Machine-learning estimates, not calculations

With ML-predicted HSE06, we obtain for N_O–Fe_Al in alpha-Al2O3 (remark: shallow levels aren't counted) a (4+/3+) level relative to the valence band maximum of 0.32 eV.

Calculations on Ag_Ge–Ag_Ge in rutile GeO2 (space group P42/mnm, No. 136) with surrogate HSE06 (remark: shallow levels aren't counted) yield a (-/2-) level relative to the valence band maximum of 1.35 eV.